Estimated by a model fitted to DFT

estimated HSE06 run on 3C-SiC, Ag on the C sublattice paired with the B_C substitutional defect at nearest-neighbour distance (remark: shallow levels aren't counted) finished: position of the +2/+1 level above the VBM = 0.25 eV
ML-estimated HSE06 run on diamond cubic Si, 1NN complex of a single Mn interstitial with Sn occupying one Si site finished: energy gain upon Sn_Si(0) + Mn_i(+2) → Sn_Si–Mn_i(+2) = 0.1 eV
surrogate r2SCAN run on LiTaO3 [R3c], Au migration by the interstitial mechanism, rhombohedral, charge +1 finished: migration barrier = 1.26 eV
ML-predicted HSE06 run on zinc-blende GaAs, Hf_Ga-Sb_Ga complex finished: energy released by the reaction Hf_Ga(+1) + Sb_Ga(+2) → Hf_Ga–Sb_Ga(+3) = -0.56 eV
ML-predicted HSE06 run on theta-Al2O3 [C2/m], F on O's site next to Li on Al's site finished: binding energy when E_F lies at mid-gap = 1.95 eV
ML-HSE06 run on wurtzite ZnO [P63mc], nearest-neighbor pair of hafnium at a zinc site and gallium on the zinc site finished: binding energy (positive if they attract) (Fermi level at the conduction band's bottom) = -0.87 eV
estimated HSE06 run on Cu2O [Pn-3m], Mg atom occupying a Cu site beside a La_Cu substitution finished: complex binding energy with E_F at the valence band's top = -2.06 eV
ML-HSE06 run on monoclinic HfO2, complex of a Cu interstitial and a Na interstitial finished: pair binding energy (Cu_i(+2) + Na_i(+1) → Cu_i–Na_i(+3)) = -0.29 eV
surrogate HSE06 run on β-Ga2O3, nearest-neighbor pair of a C atom occupying an O site and an As atom occupying an O site (remark: shallow levels aren't counted) finished: +3/+1 thermodynamic level below the CBM = 1.84 eV
ML-HSE06 run on HfZrO4 [Pc], Sr_Zr-Te_O pair, an ordered alloy finished: pair binding energy at total charge +4 = 2.91 eV
surrogate HSE06 run on h-BN [P63/mmc], Lu_B-Y_B complex (remark: shallow levels aren't counted) finished: E(+1/0) − E_VBM = 1.46 eV
ML-predicted HSE06 run on zinc-blende InP, As replacing an In atom next to a Nb_In substitution finished: binding energy associated with As_In(+2) + Nb_In(+2) → As_In–Nb_In(+4) = -1.01 eV